compound & symmetry & functional & ΔEf [eV/atom] \\
\hline
SrZn8Cu14Bi & P1, #1 & ML-DFT (r2SCAN) & -0.06 \\